# Neural-network predictions for possibly hypothetical materials

When the LaSF (101) (P4/nmm)/SrTiO$_3$ (100) (Pm$\bar{3}$m) interface, coincidence cell 2 is calculated with ML-r2SCAN+rVV10 with HSE06 band edges, the hole barrier from LaSF into SrTiO$_3$ is 0.90 eV.
We ran ML-r2SCAN+rVV10 with HSE06 band edges on P6222 CrSi2(10-10) on F-43m LiAlSi(110) and found that its hole barrier from CrSi$_2$ into LiAlSi is -0.19 eV.
We ran ML-r2SCAN+rVV10 with HSE06 band edges on Fm-3m Na2S(111) on C2/c SrAl4O7(100) and found that its hole barrier from Na$_2$S into SrAl$_4$O$_7$ is 1.71 eV.
When the BaZnO$_2$ (10$\bar{1}$0) (P3$_1$21)/Mg$_2$PN$_3$ (100) (Cmc2$_1$) interface is calculated with ML-r2SCAN+rVV10 with HSE06 band edges, the hole barrier from BaZnO$_2$ into Mg$_2$PN$_3$ is -1.31 eV.
When the GdTaO$_4$ (001) (P2/c)/MoTe$_2$ (0001) (P6$_3$/mmc) interface, coincidence cell 2 is calculated with ML-r2SCAN+rVV10 with HSE06 band edges (remark: 4f levels left out), the hole barrier from GdTaO$_4$ into MoTe$_2$ is -3.19 eV.
When the KF (100) (Fm$\bar{3}$m)/CuGaTe$_2$ (110) (I$\bar{4}$2d) interface is calculated with ML-r2SCAN+rVV10 with HSE06 band edges, the hole barrier from KF into CuGaTe$_2$ is -4.22 eV.
We ran ML-r2SCAN+rVV10 with HSE06 band edges on the Bi$_2$O$_2$Se (103) (I4/mmm)/Zn$_3$Mo$_2$O$_9$ (001) (P2$_1$/m) interface and found that its hole barrier from Bi$_2$O$_2$Se into Zn$_3$Mo$_2$O$_9$ is 1.51 eV.
When I-42m Cu2CdSnTe4(101) on P42/mnm MgF2(100) is calculated with ML-r2SCAN+rVV10 with HSE06 band edges, the hole barrier from Cu$_2$CdSnTe$_4$ into MgF$_2$ is 6.42 eV.
We ran ML-r2SCAN+rVV10 with HSE06 band edges on P63mc PbI2(0001) [4H polytype] on C2221 Y3TaO7(100) and found that its hole barrier from PbI$_2$ into Y$_3$TaO$_7$ is -0.44 eV.
We ran ML-r2SCAN+rVV10 with HSE06 band edges on the Cu$_3$NbS$_4$ (100) (P$\bar{4}$3m)/SrO (100) (Fm$\bar{3}$m) interface and found that its hole barrier from Cu$_3$NbS$_4$ into SrO is 0.17 eV.
We ran ML-r2SCAN+rVV10 with HSE06 band edges on TiO2(100) [P42/mnm] on Rb2PtCl6(100) and found that its hole barrier from TiO$_2$ into Rb$_2$PtCl$_6$ is -1.47 eV.
We ran ML-r2SCAN+rVV10 with HSE06 band edges on the InSb (110) (F$\bar{4}$3m)/Rb$_2$O (111) (Fm$\bar{3}$m) interface, coincidence cell 2 and found that its hole barrier from InSb into Rb$_2$O is 0.14 eV.
When P4/nmm WO3(001) on R-3 MnTiO3(0001) is calculated with ML-r2SCAN+rVV10 with HSE06 band edges, the hole barrier from WO$_3$ into MnTiO$_3$ is -1.61 eV.
We ran ML-r2SCAN+rVV10 with HSE06 band edges on the Mg$_3$Nb$_6$O$_{11}$ (11$\bar{2}$0) (P$\bar{3}$m1)/Cs$_2$SnCl$_6$ (110) (Fm$\bar{3}$m) interface and found that its hole barrier from Mg$_3$Nb$_6$O$_{11}$ into Cs$_2$SnCl$_6$ is 3.32 eV.
We ran ML-r2SCAN+rVV10 with HSE06 band edges on Fm-3m ZrO2(111) on R-3 BaSnF6(11-20) and found that its hole barrier from ZrO$_2$ into BaSnF$_6$ is 3.51 eV.
We ran ML-r2SCAN+rVV10 with HSE06 band edges on the NaBr (100) (Fm$\bar{3}$m)/Na$_2$O (110) (Fm$\bar{3}$m) interface and found that its hole barrier from NaBr into Na$_2$O is -1.54 eV.
When the InGaAs$_2$ (112) (P$\bar{4}$m2) [zincblende (110)]/Xe (110) (Fm$\bar{3}$m) interface is calculated with ML-r2SCAN+rVV10 with HSE06 band edges, the hole barrier from InGaAs$_2$ into Xe is 3.32 eV.
We ran ML-r2SCAN+rVV10 with HSE06 band edges on the KErS$_2$ (0001) (R$\bar{3}$m)/Si$_3$N$_4$ (0001) (P6$_3$/m) interface (remark: 4f levels left out) and found that its hole barrier from KErS$_2$ into Si$_3$N$_4$ is 1.21 eV.
We ran ML-r2SCAN+rVV10 with HSE06 band edges on F-43m ZnTe(100) on F-43m ZnSe(110) and found that its hole barrier from ZnTe into ZnSe is 0.91 eV.
We ran ML-r2SCAN+rVV10 with HSE06 band edges on Pnma BaI2(100) on F-43m GaSb(111)A and found that its hole barrier from BaI$_2$ into GaSb is -2.36 eV.
We ran ML-r2SCAN+rVV10 with HSE06 band edges on P63mc AlN(10-10) on Cmce BaB2Se6(001) and found that its hole barrier from AlN into BaB$_2$Se$_6$ is -0.85 eV.
We ran ML-r2SCAN+rVV10 with HSE06 band edges on P212121 As2O5(100) on Pm-3m CaZrO3(100), fit 4 and found that its hole barrier from As$_2$O$_5$ into CaZrO$_3$ is -1.80 eV.
When the LiZnN (110) (F$\bar{4}$3m)/Li$_2$Se (110) (Fm$\bar{3}$m) interface is calculated with ML-r2SCAN+rVV10 with HSE06 band edges, the hole barrier from LiZnN into Li$_2$Se is 0.85 eV.
When Pnma NaMgF3(010) on P21/c La2Si2O7(001) is calculated with ML-r2SCAN+rVV10 with HSE06 band edges, the hole barrier from NaMgF$_3$ into La$_2$Si$_2$O$_7$ is -2.23 eV.
We ran ML-r2SCAN+rVV10 with HSE06 band edges on Pm-3m RbCaF3(100) on P-3m1 CaCd2As2(0001) and found that its hole barrier from RbCaF$_3$ into CaCd$_2$As$_2$ is -5.47 eV.
We ran ML-r2SCAN+rVV10 with HSE06 band edges on P-4m2 InGaSb2(001) [zincblende (100)] on I4/mmm Ba2ZrS4(001), fit 2 and found that its hole barrier from InGaSb$_2$ into Ba$_2$ZrS$_4$ is 1.98 eV.
We ran ML-r2SCAN+rVV10 with HSE06 band edges on the Li$_2$Te (111) (Fm$\bar{3}$m)/BaSnO$_3$ (100) (Pm$\bar{3}$m) interface and found that its hole barrier from Li$_2$Te into BaSnO$_3$ is 2.21 eV.
We ran ML-r2SCAN+rVV10 with HSE06 band edges on R-3m RbHoO2(10-11) on P42/mnm SnO2(100) (remark: 4f levels left out) and found that its hole barrier from RbHoO$_2$ into SnO$_2$ is 1.60 eV.
When the BN (110) (F$\bar{4}$3m)/Ca$_4$Sb$_2$O (001) (I4/mmm) interface is calculated with ML-r2SCAN+rVV10 with HSE06 band edges, the hole barrier from BN into Ca$_4$Sb$_2$O is -3.74 eV.
When the InP (110) (F$\bar{4}$3m)/SrS (100) (Fm$\bar{3}$m) interface is calculated with ML-r2SCAN+rVV10 with HSE06 band edges, the hole barrier from InP into SrS is 0.95 eV.
When the Sr$_3$Sn$_2$O$_7$ (001) (Cmcm)/GaP (110) (F$\bar{4}$3m) interface is calculated with ML-r2SCAN+rVV10 with HSE06 band edges, the hole barrier from Sr$_3$Sn$_2$O$_7$ into GaP is -2.70 eV.
When the CaS (100) (Fm$\bar{3}$m)/SnNb$_2$O$_6$ (100) (C2/c) interface is calculated with ML-r2SCAN+rVV10 with HSE06 band edges, the hole barrier from CaS into SnNb$_2$O$_6$ is 0.15 eV.